Values estimated by a neural network (not calculations):

bilayer Na2Sn(OH)6 / ML-r²SCAN+rVV10 (remark: this method failed a lab check) / work of separation: 0.434 J/m²